Surrogate-model predictions

bixbyite Y2O3, first-neighbour pair formed by an extra Li atom between lattice sites and a single Mg atom replacing Y / ML-HSE06 (remark: shallow levels aren't counted) / transition level for +1/0 relative to the VBM 0.65 eV